Machine-learning estimates, not calculations

We ran ML-r2SCAN+rVV10 on Pm-3n Nb3Te(100) on I4/mmm Mn2Au(001) and found that its ideal work of separation (W_sep) is 3.45 J/m2.
When the orthorhombic YAlO3 (100)/orthorhombic Gd3NbO7 (100) interface is calculated with ML-r2SCAN+rVV10, the ideal work of separation (W_sep) is 2.02 J/m2.
When the hexagonal Hf5Ge3 (10-10)/C49 ZrSi2 (021) interface is calculated with ML-r2SCAN+rVV10, the ideal work of separation (W_sep) is 3.26 J/m2.
We ran ML-r2SCAN+rVV10 on Im-3m Li(100) on P63/mmc Co(0001) and found that its ideal work of separation (W_sep) is 2.22 J/m2.